Calculated results with some random noise added

| crystal | symmetry | system | theory | remark | result |
|---|---|---|---|---|---|
| CaF2 | Fm-3m | interstitially diffusing B carrying total charge -1, fluorite-type, unpaired electrons: 2 | approximate r2SCAN | - | diffusion barrier (in all three dimensions) 1 eV |
| β-Ga2O3 | - | complex of Hf at a Ga site and Zn replacing a Ga atom | approximate HSE06 | - | thermodynamic +1/0 level above the valence band 1.06 eV |
| silicon | - | As occupying one Si site and the Si_i defect on neighbouring sites | approximate HSE06 | As_Si–Si_i(-1) has rearranged away from the named sites | fixed-charge binding energy for As_Si(+1) + Si_i(-1) + e⁻ → As_Si–Si_i(-1) 1.23 eV |
| HfZrO4 | Pc | complex of substitutional W on the Hf sublattice and an Y_Hf substitution, an ordered alloy | approximate HSE06 | some electrons of W_Hf–Y_Hf(-4) may be the host's own; some electrons of W_Hf–Y_Hf(-5) may be the host's own; W_Hf–Y_Hf(-5) may not be converged | transition level above valence band (-4/-5) 5.43 eV |